Estimated by a model fitted to DFT

compound, method, remark, result
trigonal Ag2F(01-11) deposited on rhombohedral BaNiF6(11-20), surrogate r²SCAN+rVV10, this method failed a lab check: work of separation, work of separation (WoS) 1.02 J/m2
F-43m ZnSe(100) on Fm-3m NaBr(100), surrogate r²SCAN+rVV10, -, work of separation (WoS) 0.43 J/m2
cubic TbMg(100) deposited on orthorhombic Sc2Se3(001), surrogate r²SCAN+rVV10, this method failed a lab check: work of separation, work of separation (WoS) 1.93 J/m2
cubic NiSi2(110) deposited on cubic TmIn3(110), surrogate r²SCAN+rVV10, -, work of separation (WoS) 1.9 J/m2
R-3m KErTe2(10-14) on Pnma Ca2Si(100), surrogate r²SCAN+rVV10, -, work of separation (WoS) 0.87 J/m2
hexagonal Ti2GaC(10-10) deposited on cubic AlP(110), surrogate r²SCAN+rVV10, this method failed a lab check: work of separation, work of separation (WoS) 1.13 J/m2
tetragonal TaAs(103) deposited on hexagonal Ti(10-10), surrogate r²SCAN+rVV10, -, work of separation (WoS) 3.69 J/m2
tetragonal MnIr(110) deposited on orthorhombic CaAg(001), surrogate r²SCAN+rVV10, -, work of separation (WoS) 2.64 J/m2
cubic Th(100) deposited on orthorhombic V6Si5(010), surrogate r²SCAN+rVV10, -, work of separation (WoS) 3.09 J/m2
cubic Ir2P(110) deposited on cubic AgCl(110), surrogate r²SCAN+rVV10, this method failed a lab check: work of separation, work of separation (WoS) 1.56 J/m2
orthorhombic WP2(021) deposited on rhombohedral BaGeF6(01-12), surrogate r²SCAN+rVV10, this method failed a lab check: work of separation, work of separation (WoS) 0.45 J/m2
orthorhombic ZrSi2(010) deposited on cubic ScB12(100), surrogate r²SCAN+rVV10, -, work of separation (WoS) 4.11 J/m2
Fm-3m YSe(100) on Pm-3m TbZn(100), surrogate r²SCAN+rVV10, -, work of separation (WoS) 1.5 J/m2
tetragonal NbGa3(101) deposited on cubic CsPbF3(110), surrogate r²SCAN+rVV10, this method failed a lab check: work of separation, work of separation (WoS) 0.72 J/m2
cubic Rh(110) deposited on orthorhombic Ca3AsN(100), surrogate r²SCAN+rVV10, this method failed a lab check: work of separation, work of separation (WoS) 2.55 J/m2
cubic Ti2C(111) deposited on hexagonal Ti2InN(0001), surrogate r²SCAN+rVV10, -, work of separation (WoS) 5.51 J/m2
Os(0001)/B2O3(01−11), surrogate r²SCAN+rVV10, this method failed a lab check: a work of adhesion's change between two substrates, interfacial cleavage energy 0.53 J/m2
hexagonal CuS(0001) deposited on rhombohedral Ti2O3(11-20), surrogate r²SCAN+rVV10, -, work of separation (WoS) 1.15 J/m2
cubic Ca(111) deposited on cubic Fe4N(111), surrogate r²SCAN+rVV10, -, work of separation (WoS) 2.57 J/m2
Pm-3m MgPd(100) on P63/mmc Tc(0001), surrogate r²SCAN+rVV10, -, work of separation (WoS) 3.5 J/m2
I-4 ZnGa2Se4(100) on P21/m HfSe3(001), surrogate r²SCAN+rVV10, -, work of separation (WoS) 0.18 J/m2
Au(001) on WB(110) (α-MoB structure), surrogate r²SCAN+rVV10, "this method has passed no lab check, and failed one on pairs that react", interfacial cleavage energy 2.55 J/m2
cubic ScAl3(111) deposited on hexagonal La(0001), surrogate r²SCAN+rVV10, -, work of separation (WoS) 2.06 J/m2
Pm-3m TiIr3(100) on P6/mmm CoSn(10-10), surrogate r²SCAN+rVV10, -, work of separation (WoS) 4.38 J/m2
tetragonal RuO2(110) deposited on cubic LiH(100), surrogate r²SCAN+rVV10, this method failed a lab check: work of separation, work of separation (WoS) 1.88 J/m2
P63/mmc Tl(0001) on P-6m2 MoC(10-10), surrogate r²SCAN+rVV10, -, work of separation (WoS) 1.58 J/m2
orthorhombic Hf3AlN(021) deposited on tetragonal Ba2Nb5O9(001), surrogate r²SCAN+rVV10, -, work of separation (WoS) 2.37 J/m2
cubic TmTl(110) deposited on rhombohedral LaAlO3(11-20), surrogate r²SCAN+rVV10, this method failed a lab check: work of separation, work of separation (WoS) 2.02 J/m2
tetragonal BaNb4O6(001) deposited on cubic LaB6(111), surrogate r²SCAN+rVV10, -, work of separation (WoS) 0.99 J/m2
tetragonal Hf2Ge(211) deposited on cubic Cu(100), surrogate r²SCAN+rVV10, -, work of separation (WoS) 3.38 J/m2
cubic Ca3PN(100) deposited on tetragonal Ba2SnO4(001), surrogate r²SCAN+rVV10, -, work of separation (WoS) 0.83 J/m2
cubic Bi2Ir2O7(100) deposited on cubic Rb2PbCl6(100), surrogate r²SCAN+rVV10, this method failed a lab check: work of separation, work of separation (WoS) 0.76 J/m2